Machine-learning estimates, not calculations

[estimated HSE06] 4H-SiC, Ti on C's site next to interstitial Na: binding energy for E_F pinned at mid-gap = 0.48 eV